Approximate values: calculated results with some random noise added.

What does approximate hybrid DFT (HSE06) give for the transition level ε(0/2+) measured down from the CBM of the V_Hf-Ti_Hf associate in ferroelectric orthorhombic HfO2 (remark: Ti_Hf–v_Hf(+2) can rearrange into a lower defect; the host may rearrange around Ti_Hf–v_Hf(+2); the host may rearrange around Ti_Hf–v_Hf(0); Ti_Hf–v_Hf can rearrange into a lower defect)? about 5.89 eV.
We consider the P_Si-C_O associate in low quartz (SiO2) (remark: C_O–P_Si(-1) is lower with its parts further apart; C_O–P_Si(-3) has rearranged away from the named sites; the host may rearrange around C_O–P_Si(-3); C_O–P_Si(-3) may not be converged; at or just beyond a band edge in HSE06), for which the approximate hybrid DFT (HSE06) transition level ε(3-/1-) measured down from the CBM is -0.26 eV.
The transition level ε(1-/0) measured down from the CBM that approximate hybrid DFT (HSE06) assigns to F vacancy in CaF2 (Fm-3m) is about 0.71 eV.
For a system consisting of the Si_Hf-N_O associate in zircon-type HfSiO4, the approximate hybrid DFT (HSE06) transition level ε(2-/1-) measured down from the CBM is about 1.8 eV.
For the C_N-C_N associate in beta-Si3N4, approximate hybrid DFT (HSE06) gives the transition level ε(2-/0) measured down from the CBM as 2.4 eV.
At the approximate hybrid DFT (HSE06) level, the transition level ε(0/1+) measured down from the CBM for the V_O-Al_Sc associate in cubic Sc2O3 is 1.55 eV.
The approximate hybrid DFT (HSE06) number for the transition level ε(1-/0) measured down from the CBM of the H_i-V_Si associate in zinc-blende Si0.5Ge0.5 (F-43m, cubic, ordered alloy) is 0.18 eV.
At the approximate hybrid DFT (HSE06) level, the transition level ε(1-/0) measured down from the CBM for a vacancy of Mo next to a vacancy of S in 2H-MoS2 (P63/mmc) (remark: a lower state of v_Mo–v_S(-1) may be missing) is about 1.06 eV.
In the approximate hybrid DFT (HSE06) description of the Sn_C-Ge_C associate in C (Fd-3m, cubic) (remark: Ge_C–Sn_C(+2) may not be converged; Ge_C–Sn_C(+1) may not be converged), the transition level ε(1+/2+) measured down from the CBM is 5.26 eV.
Checked the approximate hybrid DFT (HSE06) transition level ε(0/4+) measured down from the CBM for the Ga_Si-B_C associate in 4H-SiC (remark: B_C–Ga_Si(+4) can rearrange into a lower defect; B_C–Ga_Si(+4) may not be converged; at or just beyond a band edge in HSE06) and got 2.85 eV.
